Within ML-r2SCAN, amorphous cobalt-tantalum-phosphorus (61 at.% Co, 18 at.% Ta and 21 at.% P) (remark: a learned potential made the glass) is found to have an energy of formation of -0.25 eV per atom.

amorphous In54Ag46 oxide was studied in ML-r²SCAN+rVV10 (remark: a learned potential made the glass), where its energy of formation equals -1.28 eV per atom.

amorphous Ge15Se57Te28 was studied in ML-r²SCAN+rVV10 (remark: a learned potential made the glass), where its energy of formation equals -0.04 eV per atom.

amorphous Y-Zr-Si-Ca-O (cation ratio Y:Zr:Si:Ca = 36:27:21:16) was studied in ML-r²SCAN+rVV10 (remark: a learned potential made the glass), where its energy of formation equals -3.56 eV per atom.